Surrogate-model predictions

Compound; Functional; Work of separation [J m-2]
Mn2Au(103)/Sc2C(01-11) stack; ML-r2SCAN+rVV10; 2.84
Mo3Ga(100)/TiSi(110) stack; ML-r2SCAN+rVV10; 4.49